Values estimated by a neural network for known or invented materials.

ML-r2SCAN on a learned potential's paths run on tetragonal Pt2Cu5Au (space group I4/mmm), migration of the Au interstitial, path: the easiest finished: activation energy for migration = 0.44 eV